Task: estimate the ML-r2SCAN shifted to the HSE06 gap + spin-orbit coupling result for orthorhombic TaK2Cs3O6 (space group Pmm2).
Answer: Abbe number V_d 36.1